{"formula": "orthorhombic Au3Mg9Zn2", "sg": "Immm", "xc": "ML-r²SCAN", "worst-axis resistivity scaling figure of merit ρ0 × λ [×10⁻¹⁶ Ω m²]": 16}
{"formula": "trigonal Mg4Zn4Si4IrAu3", "sg": "P3m1", "xc": "ML-r²SCAN", "worst-axis resistivity scaling figure of merit ρ0 × λ [×10⁻¹⁶ Ω m²]": 52}
{"formula": "monoclinic Pt3GeP", "sg": "Pm", "xc": "ML-r²SCAN", "worst-axis resistivity scaling figure of merit ρ0 × λ [×10⁻¹⁶ Ω m²]": 27}
{"formula": "monoclinic Lu6ZnSe2O3", "sg": "C2/m", "xc": "ML-r²SCAN", "worst-axis resistivity scaling figure of merit ρ0 × λ [×10⁻¹⁶ Ω m²]": 52}
{"formula": "orthorhombic Ta3GeN", "sg": "Cmcm", "xc": "ML-r²SCAN", "worst-axis resistivity scaling figure of merit ρ0 × λ [×10⁻¹⁶ Ω m²]": 22}
{"formula": "orthorhombic Ca3Mg8Al4Ag6", "sg": "Cmmm", "xc": "ML-r²SCAN", "worst-axis resistivity scaling figure of merit ρ0 × λ [×10⁻¹⁶ Ω m²]": 25}
{"formula": "orthorhombic Al3GeB", "sg": "Cmcm", "xc": "ML-r²SCAN", "worst-axis resistivity scaling figure of merit ρ0 × λ [×10⁻¹⁶ Ω m²]": 29}
{"formula": "tetragonal Sc3Cu3SiPt3", "sg": "P4/mmm", "xc": "ML-r²SCAN", "worst-axis resistivity scaling figure of merit ρ0 × λ [×10⁻¹⁶ Ω m²]": 26}
{"formula": "CuFeCrO4", "sg": "P4122", "xc": "ML-r²SCAN", "worst-axis resistivity scaling figure of merit ρ0 × λ [×10⁻¹⁶ Ω m²]": 299}
{"formula": "Rb2CsCdF6", "sg": "P21/c", "xc": "ML-r²SCAN", "worst-axis resistivity scaling figure of merit ρ0 × λ [×10⁻¹⁶ Ω m²]": 184}
{"formula": "trigonal Ti6Mn5FePdAu7", "sg": "P3m1", "xc": "ML-r²SCAN", "worst-axis resistivity scaling figure of merit ρ0 × λ [×10⁻¹⁶ Ω m²]": 40}
{"formula": "hexagonal Sc3Zn2PtGa3", "sg": "P-62m", "xc": "ML-r²SCAN", "worst-axis resistivity scaling figure of merit ρ0 × λ [×10⁻¹⁶ Ω m²]": 25}
{"formula": "orthorhombic Zr2Ag2P3", "sg": "Cmcm", "xc": "ML-r²SCAN", "worst-axis resistivity scaling figure of merit ρ0 × λ [×10⁻¹⁶ Ω m²]": 65}
{"formula": "tetragonal CaZrRh2", "sg": "P4/mmm", "xc": "ML-r²SCAN", "worst-axis resistivity scaling figure of merit ρ0 × λ [×10⁻¹⁶ Ω m²]": 18}
{"formula": "orthorhombic RuCuP", "sg": "Pmn21", "xc": "ML-r²SCAN", "worst-axis resistivity scaling figure of merit ρ0 × λ [×10⁻¹⁶ Ω m²]": 25}
{"formula": "triclinic La3CaPd", "sg": "P-1", "xc": "ML-r²SCAN", "worst-axis resistivity scaling figure of merit ρ0 × λ [×10⁻¹⁶ Ω m²]": 43}
{"formula": "monoclinic La4Sn2P", "sg": "C2/m", "xc": "ML-r²SCAN", "worst-axis resistivity scaling figure of merit ρ0 × λ [×10⁻¹⁶ Ω m²]": 53}
{"formula": "LaZn4In2Cu2Pt", "sg": "P21/m", "xc": "ML-r²SCAN", "worst-axis resistivity scaling figure of merit ρ0 × λ [×10⁻¹⁶ Ω m²]": 24}
{"formula": "triclinic Ca10Y5Sc4Zn8Fe4Ni8", "sg": "P-1", "xc": "ML-r²SCAN", "worst-axis resistivity scaling figure of merit ρ0 × λ [×10⁻¹⁶ Ω m²]": 49}
{"formula": "monoclinic Sr2Zn3In5", "sg": "Cm", "xc": "ML-r²SCAN", "worst-axis resistivity scaling figure of merit ρ0 × λ [×10⁻¹⁶ Ω m²]": 34}
{"formula": "trigonal Mg5Ni4Co4", "sg": "P-3", "xc": "ML-r²SCAN", "worst-axis resistivity scaling figure of merit ρ0 × λ [×10⁻¹⁶ Ω m²]": 18}
{"formula": "LaAgZnSi2", "sg": "I-4m2", "xc": "ML-r²SCAN", "worst-axis resistivity scaling figure of merit ρ0 × λ [×10⁻¹⁶ Ω m²]": 27}
{"formula": "monoclinic Y4AlSn", "sg": "C2/c", "xc": "ML-r²SCAN", "worst-axis resistivity scaling figure of merit ρ0 × λ [×10⁻¹⁶ Ω m²]": 57}
{"formula": "tetragonal Fe5Si2Sn5Pd12", "sg": "P4/mmm", "xc": "ML-r²SCAN", "worst-axis resistivity scaling figure of merit ρ0 × λ [×10⁻¹⁶ Ω m²]": 34}